{"compound": "tetragonal Mo₂NbPtN", "space_group": "P4/mmm, No. 123", "method": "ML-r²SCAN", "ratio of absorption cross-section to particle volume for a small sphere suspended in water at wavelengths of 400 to 700 nm [μm²/μm³]": 11}
{"compound": "Y6AuTe3S2", "space_group": "C2/m", "method": "ML-r²SCAN", "electronic density of states at the Fermi level N(E_F) [per eV per atom]": 0.34}
{"compound": "Al3AgSn3Bi7", "space_group": "P21/m", "method": "ML-r²SCAN+rVV10", "imaginary part of the relative permittivity at 633 nm": 30}
{"compound": "monoclinic Cu₅F₆", "space_group": "C2/m, No. 12", "method": "ML-r²SCAN", "ratio of absorption cross-section to particle volume for a small sphere suspended in water at wavelengths of 400 to 700 nm [μm²/μm³]": 7.3}
{"compound": "monoclinic Tl₂TiTa₂WO₁₁", "space_group": "C2/c, No. 15", "method": "ML-r²SCAN", "energy offset of the second conduction band from the first [eV]": 0.1}
{"compound": "ZnZrS3", "space_group": "Cc", "method": "ML-r²SCAN with spin–orbit coupling", "conduction-electron spin splitting [meV]": 0}
{"compound": "trigonal CsAg₃Cd(CN)₆", "space_group": "P312, No. 149", "method": "ML-r²SCAN shifted to the HSE06 gap", "direct absorption coefficient at 589 nm [per μm]": 0}
{"compound": "triclinic HgZn₂In₂I₆", "space_group": "P1̄, No. 2", "method": "ML-r²SCAN+rVV10", "elastic stiffness constant C13 [GPa]": 7}